Estimates, from a fitted model

Columns: ML-estimated formation enthalpy [eV/atom]; ML-estimated thermal conductivity k [W m⁻¹ K⁻¹]; ML-estimated compression modulus [GPa]; ML-estimated characteristic Debye temperature [K]
AuRh = 0.12 58 207 250
Pt3Si = -0.59 5.4 242 250
Ge3Sc2Te6 = -0.70 1.2 37.2 210
EuFO = -3.8 4.6 132 360
Nb2Mo5O11 = -2.2 4.9 192 460
Zn2Zr3 = -0.29 12 101 300
Fe4O29Ti5V6 = -2.5 3.2 114 510
KN2 = -0.14 4.9 22.8 270
PrPt3 = -0.8 20 165 240
Ni23Se6 = -0.13 8 154 330
AgSe2Tl3 = -0.32 0.35 28.8 120
ClGe2Pr3S8 (C2/c, monoclinic) = -1.6 1.0 51 270
Eu5Ga6H34Mg3 = -0.26 2.6 29.0 340
InO4Sc6 = -2.5 8 131 490
B9Ni3Y = -0.42 29 215 770
F5Gd2 = -4.2 2.8 76 310